Surrogate-model predictions

Task: estimate the surrogate r2SCAN+rVV10 result for NdS(100) [Fm-3m] on a SrAs(10-10) [P-62m] substrate (remark: this method failed a lab check: work of separation).
Answer: work of separation 0.92 J/m²

Task: estimate the surrogate r2SCAN+rVV10 result for BaMoO3(100) [Pm-3m] on a Ba2PdF6(100) [Cmce] substrate (remark: this method failed a lab check: work of separation).
Answer: work of separation 1.51 J/m²

Q: What does surrogate r2SCAN+rVV10 give for MgB9N(0001) [R-3m] on a Tl2O(0001) [R-3m] substrate?
A: The work of separation is 0.48 J/m².

Q: What does surrogate r2SCAN+rVV10 give for Zr3O(0001) [R-3c] on a SiO2(101) [I-42d] substrate (remark: this method failed a lab check: work of separation)?
A: The work of separation is 3.1 J/m².

Task: estimate the surrogate r2SCAN+rVV10 result for I4/mmm Th2N2Te(103) on P-4m2 AlInAs2(112) [zincblende (110)].
Answer: work of separation 0.78 J/m²

Task: estimate the surrogate r2SCAN+rVV10 result for Si(111) [Fd-3m] on a Na2O(111) [Fm-3m] substrate.
Answer: work of separation 1.11 J/m²

Task: estimate the surrogate r2SCAN+rVV10 result for TaGe2(10-11) [P6222] on a ZrS(001) [P4/nmm] substrate.
Answer: work of separation 1.02 J/m²

Q: What does surrogate r2SCAN+rVV10 give for Ti6Ge5(010) [Ibam] on a Fe2B(001) [I4/mcm] substrate?
A: The work of separation is 3.95 J/m².